Within ML-r²SCAN, amorphous SiO2/HfO2 with an oxide layer of 50% Te and 50% V (remark: a learned potential made the glass; this method failed a lab check; the HfO2 is largely crystalline) is found to have a Vth change of -0.665 V.

an orthorhombic Zr₂Se(010)/scheelite-type ZrGeO₄(103) stack, coincidence cell 3 was studied in ML-r2SCAN+rVV10 with HSE06 band edges (remark: this method failed a lab check), where its electron Schottky barrier equals 1.44 eV.